Calculated results with some random noise added

When Moᵢ diffusion in N₂OSi₂ [Cmc2₁, no. 36] (orthorhombic, doubly positive, unpaired electrons: 4) is calculated with approximate r²SCAN, the migration energy along [0 0 1] is 1.32 eV.